Properties predicted by machine learning for possibly hypothetical materials

ML-DD-RSH-CAM with spin-orbit coupling gives orthorhombic Bi₂₄V₂O₄₁ [P222] a predicted band gap of 3.19 eV.
ML-HSE gives NpSe [P4/n] a predicted band gap of 0.00 eV.
ML-HSE predicts that tetragonal Hf₃Pd₄Sn₄ [I4̄2m] has a predicted band gap of 0.49 eV.
ML-QSGW predicts that monoclinic Ti₄SiSn₇Te₃Se₂₁ [C2/m] has a predicted band gap of 1.03 eV.
ML-GW (G0W0@r2SCAN) gives Sr2N2Se [I41/amd] a predicted band gap of 2.03 eV.
ML-HSE predicts that RbAsSe2 [P-1] has a predicted band gap of 2.14 eV.
ML-HSE gives orthorhombic InRh₃O₆ [Cmmm] a predicted band gap of 0.00 eV.
ML-HSE predicts that Sr2CoHfO6 [P4/mmm] has a predicted band gap of 0.00 eV.
ML-HSE gives rhombohedral ZnGa₁₁Ni₆Ir₃Pt₆ [R3m] a predicted band gap of 0.00 eV.
ML-HSE predicts that monoclinic ReCd₈Zn₇Sn₁₆Sb₃₂ [C2] has a predicted band gap of 0.16 eV.
ML-HSE gives MnWTe3 [Cm] a predicted band gap of 0.00 eV.
ML-HSE predicts that monoclinic Au₂Hf₂O₅ [C2] has a predicted band gap of 2.13 eV.
ML-HSE predicts that monoclinic Cs₃In₃SiTe₄O₄ [P2/c] has a predicted band gap of 2.53 eV.
ML-HSE gives monoclinic PtSnS₄ [P2/m] a predicted band gap of 1.74 eV.
ML-HSEsol predicts that tetragonal Cd₁₂Hg₃SnSe₁₆ [P4mm] has a predicted band gap of 0.67 eV.
ML-HSE predicts that tetragonal Ba₂TcO₄ [I4/mmm] has a predicted band gap of 2.70 eV.
ML-GW (G0W0@r2SCAN) gives triclinic In₂TeWO₉ [P1̄] a predicted band gap of 4.10 eV.
ML-HSE predicts that monoclinic HfCr₅P₃ [P2₁/m] has a predicted band gap of 0.00 eV.
ML-HSE predicts that rhombohedral Cs₃TaTeSe₃ [R3m] has a predicted band gap of 2.90 eV.
ML-HSE predicts that monoclinic KEuGeO₄ [P2₁] has a predicted band gap of 3.58 eV.
ML-HSE predicts that hexagonal Sr₇H₁₂Br₂ [P6̄] has a predicted band gap of 4.86 eV.
ML-HSE predicts that orthorhombic KRb₂Mg₂H₇ [Pnma] has a predicted band gap of 4.48 eV.
ML-HSE gives orthorhombic Tb₅O₄F₇ [Aem2] (remark: 4f levels left out) a predicted band gap of 6.79 eV.
ML-HSE gives triclinic Au₃CrO₆ [P1̄] a predicted band gap of 1.37 eV.
ML-HSE gives rhombohedral Na₃Li₃MnCl₈ [R3̄m] a predicted band gap of 5.49 eV.
ML-HSE predicts that tetragonal SrGaN [P4/mmm] has a predicted band gap of 0.00 eV.
ML-HSE predicts that hexagonal Zn₄Te₃S [P6₃mc] has a predicted band gap of 1.95 eV.
ML-HSE predicts that orthorhombic BeSiAsP [I2₁2₁2₁] has a predicted band gap of 1.55 eV.
ML-HSE predicts that RbHgAlTe3 [C2/c] has a predicted band gap of 1.88 eV.
ML-G0W0 with spin-orbit coupling predicts that rhombohedral Rb₂ErBiS₄ [R3̄m] (remark: 4f levels left out) has a predicted band gap of 2.80 eV.
ML-GW (G0W0@HSE06) gives Sn3Bi12Se16S8 [C2/m] a predicted band gap of 1.01 eV.
ML-HSE predicts that Ge2InP3 [C2/m] has a predicted band gap of 0.99 eV.